Estimates, from a fitted model

ML-estimated Debye characteristic temperature [K]:
LiGaNi 333
MgF2Br 307
TaLaSe2 225
Li2Ni3B 392
FeMn2O6Os (space group C2/m) 434
Zr3Sb7 285
Tl2Rh3 231
NbPtGa 311
Ce3Fe4Sn13 243
CuPPd5 287
AlInTe3 (space group R-3) 174
LaV2 180
LaNi2P1.48Ge0.52 398
GeNb2O7 (space group C2/m) 462
TaInPd2 204
BaCd2Se3 189
GdPd5 271
NaMn2 309
Sr6Cu23 (space group Fm-3m) 256
TiGeO4 675
LuSbMg 255
Fe6GeS8Tl4 213
Li0.88Nb3N3.8O0.2 545
Cr2SnGeS6 283
Ba2Cu2Ni(TeSi)2 247
DySn2Pd 228
Li2Cd0.94Co0.06Si 346
LuAlAu2 172
CeCuHg 174
Ni5Mo4 453
YbCo4As2 315
Sr2CuTe0.73W0.27O6 (space group I4/m) 396